{"formula": "CoGeO", "sg": "Imm2", "xc": "ML-DFT-r2SCAN", "vibrational free energy (1000 K) [meV/atom]": -312}
{"formula": "NbTi₂TaTe₈", "sg": "P4/n", "xc": "ML-r2SCAN+rVV10", "vibrational free energy (1000 K) [meV/atom]": -466}
{"formula": "TiCaBi₂O₆", "sg": "P1", "xc": "ML-DFT-r2SCAN", "vibrational free energy (1000 K) [meV/atom]": -277}
{"formula": "Fe₄Sr₁₂As₃N₉", "sg": "P4̄", "xc": "ML-DFT-r2SCAN", "vibrational free energy (1000 K) [meV/atom]": -350}
{"formula": "SrSeO₄", "sg": "Cmcm", "xc": "ML-DFT-r2SCAN", "vibrational free energy (1000 K) [meV/atom]": -250}
{"formula": "Cu₆Hf₂Mg", "sg": "P6/mmm", "xc": "ML-DFT-r2SCAN", "vibrational free energy (1000 K) [meV/atom]": -409}
{"formula": "Ca₄SrSe₅", "sg": "C2/m", "xc": "ML-DFT-r2SCAN", "vibrational free energy (1000 K) [meV/atom]": -419}
{"formula": "TiHf₄C₅", "sg": "I4/m", "xc": "ML-DFT-r2SCAN", "vibrational free energy (1000 K) [meV/atom]": -203}
{"formula": "Al8SeS7O32F8", "sg": "Cm", "xc": "ML-DFT-r2SCAN", "vibrational free energy (1000 K) [meV/atom]": -131}
{"formula": "dwornikite (NiSO₄·H₂O)", "xc": "ML-r2SCAN+U", "vibrational free energy (1000 K) [meV/atom]": -68}
{"formula": "PbTe₂", "sg": "P31m", "xc": "ML-r2SCAN+rVV10", "vibrational free energy (1000 K) [meV/atom]": -616}
{"formula": "MoIrO₄", "sg": "Cmmm", "xc": "ML-DFT-r2SCAN", "vibrational free energy (1000 K) [meV/atom]": -173}